* Nb9Ir26Zn9 in C2/m: ML-r2SCAN meta-GGA elastic shear modulus 129 GPa
* Hf5Zr3Ti2B8Sb4 in Imm2: ML-r2SCAN meta-GGA elastic shear modulus 105 GPa
* Li2SO4 in Cmcm: ML-r2SCAN+U elastic shear modulus 34.8 GPa
* Sc₃AgSnS₇ in No. 173: ML-r2SCAN meta-GGA elastic shear modulus 28.0 GPa
* La₉Mg₁₀Zn₆Ag₁₀ in No. 189: ML-r2SCAN meta-GGA elastic shear modulus 17.6 GPa
* BaPd2SnBi in P21/m: ML-r2SCAN+rVV10 elastic shear modulus 21.1 GPa
* CaRhBe in No. 129: ML-r2SCAN meta-GGA elastic shear modulus 28.3 GPa
* Sr4PtRh2Au5 in Pm: ML-GGA-PBEsol elastic shear modulus 30.6 GPa
* CaTiN₂ in No. 166: ML-r2SCAN+rVV10 elastic shear modulus 149 GPa
* EuZn2 in Imma: ML-r2SCAN meta-GGA elastic shear modulus 20.3 GPa
* Sc₂Zr₃Zn₃ in No. 65: ML-r2SCAN meta-GGA elastic shear modulus 42.8 GPa
* Zn3GaCo7Ni12Ir2 in Pm: ML-GGA-PBEsol elastic shear modulus 90 GPa